Machine-learning estimates, not calculations

According to ML-predicted HSE06, an extra, interstitial Cr atom next to an extra, interstitial N atom in polar orthorhombic HfO2 (remark: shallow levels aren't counted) has a E(0/-1) − E_VBM of 4.07 eV.